Surrogate-model predictions

{"compound": "Cmcm Gd3NbO7 (100) covered by Fm-3m GeTe (110)", "method": "estimated r2SCAN+rVV10", "work of separation [J/m^2]": 0.8}
{"compound": "P4/mmm TiAl (101) covered by Fddd TiSi2 (111)", "method": "estimated r2SCAN+rVV10", "work of separation [J/m^2]": 2.9}
{"compound": "P-3m1 La2O3 (01-11) covered by F-43m GaAs (111)B", "method": "estimated r2SCAN+rVV10", "work of separation [J/m^2]": 1}
{"compound": "Pna2_1 ZnSiN2 (010) covered by P6_3/mmc NiSb (10-10)", "method": "estimated r2SCAN+rVV10", "remark": "this method failed a lab check: work of separation", "work of separation [J/m^2]": 0.8}